These calculated values have been blurred a little, so none is exact.

Using approximate hybrid DFT (HSE06), we find that the metastable E_CBM - E(+1/0) for Si on C's site next to interstitial C in 4H-SiC (P63mc) is 1.55 eV.
If approximate hybrid DFT (HSE06) is used for C incorporated on the B sublattice paired with an interstitial H atom in hexagonal BN, the resulting metastable E_CBM - E(+2/+1) is 3.2 eV.
The approximate hybrid DFT (HSE06) functional places the metastable E_CBM - E(+5/+4) for S incorporated on the O sublattice paired with Ti incorporated on the Ga sublattice in beta-Ga₂O₃ (C2/m) (remark: S_O–Ti_Ga(+5) may not be converged) at about 2.6 eV.
With approximate hybrid DFT (HSE06), the metastable E_CBM - E(-3/-4) for Ge on Y's site next to interstitial H in cubic Y2O3 (Ia-3) (remark: some electrons of Ge_Y–H_i(-4) may be the host's own) is 0.3 eV.
The table lists the approximate hybrid DFT (HSE06) metastable E_CBM - E(-1/-2) for C on B's site next to Mg on B's site in h-BN (P63/mmc) (remark: C_B–Mg_B(-2) has rearranged away from the named sites) as 1.1 eV.
Note that the approximate hybrid DFT (HSE06) metastable E_CBM - E(+5/+4) for S incorporated on the O sublattice paired with a missing Ga atom in monoclinic Ga₂O₃ (remark: S_O–v_Ga(+5) may not be converged; S_O–v_Ga can rearrange into a lower defect) is about 2.2 eV.
The approximate hybrid DFT (HSE06) metastable E_CBM - E(-3/-4) for Hf incorporated on the Si sublattice paired with a missing Si atom in quartz (SiO₂) (P3₂21) (remark: Hf_Si–v_Si(-4) can rearrange into a lower defect; Hf_Si–v_Si(-4) has rearranged away from the named sites; Hf_Si–v_Si(-4) may not be converged; Hf_Si–v_Si can rearrange into a lower defect) is 1.9 eV.
For reference, the approximate hybrid DFT (HSE06) metastable E_CBM - E(+2/+1) for N incorporated on the Te sublattice paired with P incorporated on the Te sublattice in zinc-blende ZnTe (remark: the host may rearrange around N_Te–P_Te(+2); a lower state of N_Te–P_Te(+1) may be missing) is about 1.88 eV.
Density functional theory with approximate hybrid DFT (HSE06) puts the metastable E_CBM - E(+2/+1) for C on N's site next to a vacancy of N in wurtzite GaN (P63mc) at 2.17 eV.
For C incorporated on the O sublattice paired with an interstitial F atom in α-quartz SiO₂ (P3₂21) (remark: C_O–F_i(+3) can rearrange into a lower defect; C_O–F_i(+3) may not be converged; C_O–F_i can rearrange into a lower defect; the host may rearrange around C_O–F_i(+3)), approximate hybrid DFT (HSE06) gives the metastable E_CBM - E(+3/+2) as about 5.71 eV.
Note that the approximate hybrid DFT (HSE06) metastable E_CBM - E(-2/-3) for Ta on Hf's site next to Zr on Hf's site in HfO2 (Pca21) is about 0.7 eV.
Modelling P on N's site next to a vacancy of N in wurtzite GaN (P63mc) with approximate hybrid DFT (HSE06), one finds that the metastable E_CBM - E(+3/+2) is 2.71 eV.
The approximate hybrid DFT (HSE06) number for the metastable E_CBM - E(0/-1) of Ga incorporated on the Zr sublattice paired with Y incorporated on the Zr sublattice in monoclinic ZrO₂ (P2₁/c) (remark: the host may rearrange around Ga_Zr–Y_Zr(0)) is 3.11 eV.
The metastable E_CBM - E(0/-1) obtained with approximate hybrid DFT (HSE06) for Mg incorporated on the Ti sublattice paired with Nb incorporated on the Ti sublattice in anatase TiO₂ (I4₁/amd) is 2.25 eV.
Our approximate hybrid DFT (HSE06) estimate of the metastable E_CBM - E(-1/-2) for Ge incorporated on the Al sublattice paired with Si incorporated on the Al sublattice in α-Al₂O₃ is 1.87 eV.
